# Approximate values from a learned model for real and hypothetical materials (not simulated directly)

| crystal | space group | system | theory | 90% quantile of the κL-weighted phonon frequency distribution [cm^-1] |
|---|---|---|---|---|
| monoclinic K₂ZnTe₂ | P2₁/c | at 300 kelvin | ML-r2SCAN+U | 67 |
| triclinic SrGa₂GeS₆ | P1 | at 300 kelvin | ML-r2SCAN meta-GGA | 136 |
| orthorhombic Mg₂TaP₃O₁₂ | C222₁ | at 300 kelvin | ML-r2SCAN meta-GGA | 189 |
| cubic Ca₂LaPO₆ | Fm3̄m | at 300 kelvin | ML-r2SCAN meta-GGA | 284 |
| trigonal Ce₂N₂S | P3̄m1 | at 300 kelvin | ML-r2SCAN meta-GGA | 155 |
| InGeTe3 | R-3 | at 300 K | ML-r2SCAN+rVV10 | 59 |
| Sr2Bi2B4S11 | P2/c | at 300 K | ML-r2SCAN meta-GGA | 157 |
| Ag3(GeO3)2 | P-1 | at 300 K | ML-r2SCAN+rVV10 | 262 |
| SrCu(SO4)2 | P-1 | at 300 K | ML-r2SCAN meta-GGA | 241 |
| monoclinic Ca₂CdAsP | Cc | at 300 kelvin | ML-r2SCAN meta-GGA | 119 |
| rhombohedral GaSbO₃ | R3̄ | at 300 kelvin | ML-r2SCAN+rVV10 | 122 |
| hexagonal NaSnAs | P6₃mc | at 300 kelvin | ML-r2SCAN+rVV10 | 97 |
| tetragonal CuGa₃P₂S₂ | P4̄m2 | at 300 kelvin | ML-r2SCAN meta-GGA | 103 |
| orthorhombic BaCoSi₂O₆ | Cmcm | at 300 kelvin | ML-r2SCAN meta-GGA | 346 |
| Cd2Te3O8 | C2/c | at 300 K | ML-r2SCAN+U | 209 |
| tetragonal AgCuZnGeSe₄ | I4̄ | at 300 kelvin | ML-r2SCAN+rVV10 | 83 |